Surrogate-model predictions for known or invented materials (not first-principles results).

Cl4LiPd [P-1] by ML-r2SCAN+rVV10 → predicted VBM–CBM gap 0.86 eV
junction between ZnCdS (31.25% Zn) and GaAsP (50% P) on AlP0.5625Sb0.4375(001) by ML-HSE06 + spin-orbit coupling (remark: this method failed a lab check) → conduction band step from Zn0.3125Cd0.6875S to GaAs0.5P0.5 0.48 eV
amorphous Tm0.8Zr0.2O2.4 on monolayer MoSe2 by ML-r2SCAN with hybrid band edges (remark: a learned potential made the glass; this method failed a lab check; 4f levels left out) → conduction band offset (Tm0.8Zr0.2O2.4 relative to MoSe2) 2.31 eV
B8Ga7InO24 [P21] by ML-r2SCAN+rVV10 → predicted VBM–CBM gap 4.48 eV
Al0.1875Ga0.8125N/In0.125Al0.125Ga0.75N on GaN(10−10) by ML-HSE06 + spin-orbit coupling (remark: this method failed a lab check) → valence band step from In0.125Al0.125Ga0.75N to Al0.1875Ga0.8125N -0.17 eV
MoAl5/β-Ga2O3(001) interface by ML-r2SCAN with HSE06 band edges (remark: this method failed a lab check) → electron barrier height -0.13 eV
K3Se5 [P1], Se(K), in the growth environment that most promotes this defect by ML-r2SCAN+rVV10 with HSE06 band edges (remark: further charges may be stable) → formation energy (E_F = E_g/2) 0.91 eV
junction between AlAsP (87.5% P) and InAlP (18.75% In) on InP(001) by ML-HSE06 + spin-orbit coupling (remark: this method failed a lab check) → conduction band step from AlAs0.125P0.875 to In0.1875Al0.8125P 0.13 eV
a-Ta–Y–Ti–Si–O (19.9 at.% Ta, 6.5 at.% Y, 2.5 at.% Ti, 2.2 at.% Si and 68.9 at.% O) by ML-r2SCAN with HSE06's shift (remark: a learned potential made the glass; this method failed a lab check) → predicted E_Tauc 4.62 eV
(103)-oriented CoLa2 surface [Pnma] by ML-r2SCAN meta-GGA → E_vac − E_F 2.69 eV
interface between Be3Pb and a-SiO2 by ML-r2SCAN meta-GGA (remark: a learned potential made the glass; this method failed a lab check) → effective work function 3.92 eV
a-Zn–W–Sn–O (19.2 at.% Zn, 10.5 at.% W, 6.5 at.% Sn and 63.8 at.% O) by ML-r2SCAN meta-GGA (remark: a learned potential made the glass) → DC dielectric constant 13.4